A fitted model's guesses for materials that may not exist (not calculations):

Q: What does ML-HSE06 give for Ca16CoSi7C6O35 (space group P-3m1)?
A: The estimated energy gap is 2.76 eV.

Q: What does ML-HSE06 give for BaAl2Cd2Te2Se4 (space group P2_1/m)?
A: The estimated energy gap is 2.47 eV.

Q: What does ML-HSE06 give for C12H14CuBr4O5 (space group C2)?
A: The estimated energy gap is 3.18 eV.

Task: estimate the ML-HSE06 result for TlNbCl6 (space group C2/m).
Answer: estimated energy gap 2.76 eV

Task: estimate the ML-DD-RSH-CAM with spin-orbit coupling result for Cs2TeSeO (space group Cc).
Answer: estimated energy gap 2.87 eV

Task: estimate the ML-HSE06 result for Cs2Ir5O10 (space group C2/m).
Answer: estimated energy gap 0.06 eV

Task: estimate the ML-HSE06 result for CsMn2(AsO4)3 (space group R-3).
Answer: estimated energy gap 2.91 eV

Q: What does ML-HSE06 give for Zn3BeTe4 (space group P-43m)?
A: The estimated energy gap is 2.75 eV.

Q: What does ML-HSE06 give for MgMn3Zn3As4 (space group Amm2)?
A: The estimated energy gap is 0.07 eV.

Q: What does ML-HSE06 give for CaLaMg10Pt4 (space group Immm)?
A: The estimated energy gap is 0.00 eV.

Q: What does ML-HSE06 give for Rb14HfFe9Se18 (space group Pna21)?
A: The estimated energy gap is 2.25 eV.

Task: estimate the ML-HSE06 result for Y3Sn6N11 (space group P4bm).
Answer: estimated energy gap 2.17 eV

Q: What does ML-HSE06 give for LiAl5S8 (space group C2)?
A: The estimated energy gap is 3.44 eV.

Task: estimate the ML-HSE06 result for Ba3ThSi4Bi2O11 (space group I4/m).
Answer: estimated energy gap 0.11 eV

Task: estimate the ML-HSE06 result for Ti5V2W4O24 (space group Cm).
Answer: estimated energy gap 1.01 eV

Task: estimate the ML-DD-RSH-CAM with spin-orbit coupling result for Ca3Hf4CdN8 (space group F-43m).
Answer: estimated energy gap 1.90 eV

Task: estimate the ML-HSE06 result for OsON4 (space group P2_1/c).
Answer: estimated energy gap 0.56 eV

Q: What does ML-HSE06 give for LuSbO4 (space group C2/c)?
A: The estimated energy gap is 4.22 eV.

Task: estimate the ML-HSE06 result for Cu5Be2B5Te12 (space group P1).
Answer: estimated energy gap 1.71 eV

Q: What does ML-HSE06 give for RbSiAuCS5 (space group P21/m)?
A: The estimated energy gap is 2.82 eV.

Q: What does ML-HSE06 give for Li2AgNbS4 (space group Cm)?
A: The estimated energy gap is 2.12 eV.

Q: What does ML-GW (G₀W₀@r2SCAN) give for Li2PtTeO6 (space group Pnn2)?
A: The estimated energy gap is 3.87 eV.

Task: estimate the ML-HSE06 result for TlBa2Nb3O10 (space group Amm2).
Answer: estimated energy gap 2.58 eV

Q: What does ML-DD-r2SCANH with spin-orbit coupling give for Zn2SiTe4 (space group I-4)?
A: The estimated energy gap is 1.62 eV.

Task: estimate the ML-HSE06 result for RbAuPSe2S (space group P2_1).
Answer: estimated energy gap 2.38 eV

Task: estimate the ML-HSE06 result for Mn4SiTe2 (space group I4/mmm).
Answer: estimated energy gap 1.29 eV

Q: What does ML-HSE06 give for Ag7CdCr8Ti8S32 (space group Fmm2)?
A: The estimated energy gap is 0.10 eV.

Task: estimate the ML-HSE06 result for Na5CeO5 (space group C2/m).
Answer: estimated energy gap 0.99 eV

Q: What does ML-HSE06 give for CaAgPoF (space group P4/nmm)?
A: The estimated energy gap is 1.33 eV.

Q: What does ML-DD-RSH-CAM with spin-orbit coupling give for ordered Cs0.5K0.5AlFeH6 (space group P312)?
A: The estimated energy gap is 4.95 eV.

Task: estimate the ML-G0W0 with spin-orbit coupling result for orthorhombic lithium magnesium nitride.
Answer: estimated energy gap 4.06 eV

Q: What does ML-HSE06 give for K2Np3Ag3Au2Cl24 (space group Cc)?
A: The estimated energy gap is 1.38 eV.